# Output of a DFT surrogate for real and hypothetical materials

Compound  Space group  Theory  Energy of the lowest plasmon mode [eV]
monoclinic B1 Hf4 In1 N6 Ti4  C2/m, #12  ML-DFT (r2SCAN)  16